Please note that all values here are machine-learned estimates of the indicated method's results, not actual calculations or measurements. Some random noise has been added.

We report the ML-estimated HSE06 complex binding energy for neutral defects (positive if bound) for the (Mn_{i}–Mo_{i}) defect complex in 2H-MoS2 as 1.6 eV.
The short answer is that the ML-estimated HSE06 binding energy Eb (energy cost of separating the pair) for neutral pair from neutral constituents for a H–Mg defect pair (H_i–Mg_Ge) in α-Ge is 1.8 eV.
Going by ML-estimated r²SCAN, the best-site segregation energy for lithium at an interstitial site at an interface site in the PtGe/Si(111) stack (remark: an idealized interface) should be -0.8 eV.
The ML-estimated HSE06 data give the interstitial trapping energy for the B_i defect added to a cluster of three In substituted next to a vacancy in diamond-cubic Ge (remark: all defects neutral) as about 3.1 eV.
The table lists the ML-estimated r²SCAN work of separation after relaxation for Al₃Sc(111) on anti-CdI2-type Ta₂C(0001) with 5.5 atoms of hydrogen per square nanometre trapped beneath the film (remark: not checked against measurements) as about 2.9 J/m².
The ML-estimated HSE06 number for the binding energy (positive if they attract) (between neutral defects) of an arsenic–chlorine defect pair (As_{O}–Cl_{i}) in monoclinic Ga2O3 is 0.07 eV.
For reference, the ML-estimated HSE06 binding energy of the complex (neutral defects, positive if bound) for the complex formed by a substitutional Mn dopant and a substitutional Sn dopant in diamond-cubic Ge (Fd-3m, No. 227) is about -0.1 eV.
In the ML-estimated r²SCAN description of substitutional zinc on the Si site placed at the LaIr₅ (relaxed from COD 1523280)-on-Si(111) interface (remark: an idealized interface), the best-site segregation energy is -2.2 eV.
If ML-estimated HSE06 is used for the Au-Sn pair (Au(i)–Sn(In)) in ZnGaInO4 (P2/m, monoclinic, ordered alloy structure), the resulting binding energy for neutral pair from neutral constituents (isolated defects minus complex) is 1.0 eV.
Note that the ML-estimated r²SCAN+rVV10 relaxed film-substrate work of separation for an overlayer of Sc(0001) on spinel-type MgAl₂O₄(001) with boron at a coverage of 1.70 ML at the buried interface (remark: this method failed a lab check: a work of adhesion's change between two substrates) is about 0.8 J/m².
Modelling a Zr-for-Si substitution paired with an Ag-for-Si substitution in alpha-quartz silica (P3_221, No. 154) with ML-estimated HSE06, one finds that the pairing energy for neutral defects (positive = bound) is 0.3 eV.
The predicted interface segregation energy (referenced to the dopant inside the semiconductor, negative if the best interface site attracts it) for one tellurium atom in place of a host Si atom in the interfacial region of YGa₆ (relaxed from COD 1523759)/Si(001) (remark: an idealized interface), using ML-estimated r²SCAN, is about -2.2 eV.
As for a S_i-Ga_Ge pair in α-Ge, the binding energy (positive if they attract) (between neutral defects) with ML-estimated HSE06 comes out at 0.7 eV.
